Surrogate-model predictions (not simulated directly)

At the ML-r2SCAN+rVV10 level, a cubic LiF (100)/orthorhombic LaAsTe (101) stack (remark: this method failed a lab check) shows a work of interfacial separation of 0.30 J m-2.
At the ML-r2SCAN+rVV10 level, a tetragonal PrOCl (001)/tetragonal ZnGa$_2$Se$_4$ (100) stack (remark: this method failed a lab check) shows a work of interfacial separation of 0.20 J m-2.
According to ML-r2SCAN+rVV10, Pm-3m MgPd(110) on Pnma BaCO3(101) (remark: this method failed a lab check) has a work of interfacial separation of 0.61 J m-2.
According to ML-r2SCAN+rVV10, a hexagonal C (0001)/orthorhombic BaPd (010) stack (remark: this method failed a lab check) has a work of interfacial separation of 0.70 J m-2.
According to ML-r2SCAN+rVV10, an orthorhombic PtGe$_2$ (010)/cubic Si (100) stack (remark: this method failed a lab check) has a work of interfacial separation of 2.23 J m-2.
According to ML-r2SCAN+rVV10, an orthorhombic GdAlO$_3$ (001)/tetragonal FeGa$_3$ (101) stack (remark: this method failed a lab check) has a work of interfacial separation of 1.55 J m-2.
At the ML-r2SCAN+rVV10 level, Fm-3m SrO(100) on P213 RuGe(100) (remark: this method failed a lab check) shows a work of interfacial separation of 1.31 J m-2.
At the ML-r2SCAN+rVV10 level, a cubic Ta (110)/cubic ThGe (100) stack (remark: this method failed a lab check) shows a work of interfacial separation of 3.12 J m-2.
At the ML-r2SCAN+rVV10 level, a cubic ScB$_{12}$ (111)/hexagonal MgTe (10$\bar{1}$0) stack (remark: this method failed a lab check) shows a work of interfacial separation of 1.11 J m-2.
According to ML-r2SCAN+rVV10, an orthorhombic Mo$_2$C (010)/trigonal SrMg$_2$Bi$_2$ (0001) stack (remark: this method failed a lab check) has a work of interfacial separation of 2.18 J m-2.
At the ML-r2SCAN+rVV10 level, a hexagonal Cr$_2$AlC (0001)/cubic BeS (100) stack (remark: this method failed a lab check) shows a work of interfacial separation of 2.37 J m-2.
According to ML-r2SCAN+rVV10, a hexagonal YInO$_3$ (11$\bar{2}$0)/rhombohedral RbLaSe$_2$ (0001) stack (remark: this method failed a lab check) has a work of interfacial separation of 0.33 J m-2.
According to ML-r2SCAN+rVV10, a cubic VH$_2$ (111)/cubic Ge (111) stack (remark: this method failed a lab check) has a work of interfacial separation of 1.52 J m-2.
At the ML-r2SCAN+rVV10 level, a tetragonal Sn (110)/SiC (110) [F$\bar{4}$3m] stack (remark: this method failed a lab check) shows a work of interfacial separation of 1.98 J m-2.
At the ML-r2SCAN+rVV10 level, a tetragonal ZnF$_2$ (100)/cubic La (110) stack (remark: this method failed a lab check) shows a work of interfacial separation of 3.01 J m-2.
At the ML-r2SCAN+rVV10 level, a tetragonal TaMoN (001)/cubic Cu (100) stack, lattice match 4 (remark: this method failed a lab check) shows a work of interfacial separation of 2.00 J m-2.
At the ML-r2SCAN+rVV10 level, Im-3m Fe(100) on Amm2 KNbO3(100) (remark: this method failed a lab check) shows a work of interfacial separation of 0.72 J m-2.
According to ML-r2SCAN+rVV10, P63/mmc LiNbO2(0001) on R3m NiS(11-20) (remark: this method failed a lab check) has a work of interfacial separation of 1.10 J m-2.
According to ML-r2SCAN+rVV10, a rhombohedral GaF$_3$ (10$\bar{1}$4)/cubic GaAs (111)B stack, lattice match 3 (remark: this method failed a lab check) has a work of interfacial separation of 1.01 J m-2.
At the ML-r2SCAN+rVV10 level, Fm-3m Cu(100) on Pnma MgB4(100) (remark: this method failed a lab check) shows a work of interfacial separation of 1.98 J m-2.
According to ML-r2SCAN+rVV10, a rhombohedral NdAlO$_3$ (10$\bar{1}$1)/cubic BaTe (100) stack (remark: this method failed a lab check) has a work of interfacial separation of 0.74 J m-2.
According to ML-r2SCAN+rVV10, a rhombohedral Ba$_3$Nb$_2$O$_8$ (01$\bar{1}$2)/tetragonal GeO$_2$ (101) stack (remark: this method failed a lab check) has a work of interfacial separation of 1.24 J m-2.
According to ML-r2SCAN+rVV10, a cubic Sr$_3$SnO (100)/monoclinic NbSb$_2$ (10$\bar{1}$) stack, lattice match 2 (remark: this method failed a lab check) has a work of interfacial separation of 1.41 J m-2.
According to ML-r2SCAN+rVV10, a monoclinic LaNbO$_4$ (110)/rhombohedral Ba$_2$BiSbO$_6$ (0001) stack (remark: this method failed a lab check) has a work of interfacial separation of 1.42 J m-2.